Estimates for ideal, clean interfaces

{"compound": "Co2MnSi(110) (Fm-3m) on Zr(0001) (P63/mmc)", "method": "estimated r2SCAN+rVV10", "work of interfacial separation [J m⁻²]": 4.3}
{"compound": "Hf2S(0001) (P63/mmc) on Cs(111) (Im-3m)", "method": "estimated r2SCAN+rVV10", "work of interfacial separation [J m⁻²]": 1.3}
{"compound": "Pnma Sb2Se3(100) on Pnma PbBi2S4(001)", "method": "estimated r2SCAN+rVV10", "work of interfacial separation [J m⁻²]": 0.5}
{"compound": "MoP(10-11) (P-6m2) on Ca(100) (Fm-3m)", "method": "estimated r2SCAN+rVV10", "work of interfacial separation [J m⁻²]": 2.2}
{"compound": "RuAl(111) (Pm-3m) on NiSi2(110) (Fm-3m)", "method": "estimated r2SCAN+rVV10", "work of interfacial separation [J m⁻²]": 4.4}
{"compound": "LaCu2(0001) (P6/mmm) on Nb2GaC(0001) (P63/mmc)", "method": "estimated r2SCAN+rVV10", "work of interfacial separation [J m⁻²]": 4}
{"compound": "La2O2Te(102) (I4/mmm) on LaCuOS(001) (P4/nmm)", "method": "estimated r2SCAN+rVV10", "work of interfacial separation [J m⁻²]": 1.2}
{"compound": "Ni2B(101) (I4/mcm) on RbTmS2(10-11) (R-3m)", "method": "estimated r2SCAN+rVV10", "remark": "this method failed a lab check: work of separation", "work of interfacial separation [J m⁻²]": 1.2}